| Formula | Space group | Case | Functional | Remark | Result |
|---|---|---|---|---|---|
| Ga₀.₀₆₂₅Al₀.₉₃₇₅As/MgSe₀.₁₈₇₅S₀.₈₁₂₅ heterojunction (substrate: GaAs(001)) | - | - | ML-HSE06 with spin–orbit coupling | this method failed a lab check | electron barrier from the first layer into the second 0.1 eV |
| K2UO2Br4 | P21/c | at 300 K | ML-r²SCAN+rVV10 | - | isotopically pure lattice thermal conductivity 0.4 W/(m K) |
| HfRh | Cmcm, No. 63 | (110) surface | ML-r2SCAN meta-GGA | - | work function 3.9 eV |
| Ca₃Mg₆Hg₃Se₄S₈ | Aea2, No. 41 | - | ML-r²SCAN+rVV10, quasi-harmonic to first order | - | mean linear thermal expansion at 300 K by r2SCAN 8 10⁻⁶/K |
| a-Hf₀.₆₃Al₀.₂₇Ti₀.₁Ox | - | - | ML-r2SCAN meta-GGA | a learned potential made the glass | static dielectric constant 17 |
| amorphous HfO₂–crystalline Tc interface, with 2 O/nm² at the interface | - | - | ML-r2SCAN meta-GGA | a learned potential made the glass; this method failed a lab check | effective work function 4.4 eV |
| monolayer MoS2 on Pt(100) | - | - | ML-r²SCAN+rVV10 with HSE06 band edges | this method failed a lab check | electron barrier 0.9 eV |
| SrBeP₂O₇ | P1, No. 1 | (Be_Sr + Sr_Be) defect complex, charge: 0 | ML-r2SCAN meta-GGA | - | energy to exchange two nearby atoms 3.7 eV |
| Hf₂TaCo₂₀B₆ | Fm-3m, No. 225 | - | ML-r2SCAN meta-GGA | - | estimated band gap 0.0 eV |
| Hf₂TiSi₂ | P4/mbm, No. 127 | - | ML-r2SCAN meta-GGA | - | phonon-limited resistivity at 300 K 38 μΩ cm |
| two-layer Ti₂AsTe₂ | - | - | ML-r²SCAN+rVV10 | this method failed a lab check | work of separation 0.37 J/m² |
| Ba2ZrTiO6 | Fm-3m | Nb on Ti's site, in the growth that favours it most | ML-r²SCAN with HSE06 band edges | further charges may be stable | formation energy with Fermi level in mid gap -1.0 eV |
| amorphous Ta48Te39As13 oxide | - | - | ML-r2SCAN meta-GGA | a learned potential made the glass | static dielectric constant 19 |
| RuRhAlSi | F-43m, No. 216 | (110) surface | ML-r2SCAN meta-GGA | - | surface energy 1.7 J/m² |
| Pd₃S(001) grown on Ti₅Se₄(110) | - | - | ML-r²SCAN+rVV10 | this method failed a lab check | work of separation 1.8 J/m² |
| amorphous Si66Mg34 oxynitride with 21% N | - | - | ML-HSE06 hybrid DFT | a learned potential made the glass | estimated gap with tail states 4.5 eV |